Machine-learning estimates, not calculations

[ML-r2SCAN+rVV10] BaPd(111) [Cmcm] on Sn(100) [I41/amd]: work per unit area to separate the interface into two free surfaces = 1.52 J/m^2
[ML-r2SCAN+rVV10] RuB2(100) [Pmmn] on Fe(110) [Im-3m]: work per unit area to separate the interface into two free surfaces = 4.24 J/m^2
[ML-r2SCAN+rVV10] WTe2(001) [Pmn21] on Mo2GaC(0001) [P63/mmc]: work per unit area to separate the interface into two free surfaces = 1.9 J/m^2
[ML-r2SCAN+rVV10] Ag(110) [Fm-3m] on NiB(111) [Cmcm]: work per unit area to separate the interface into two free surfaces = 2.16 J/m^2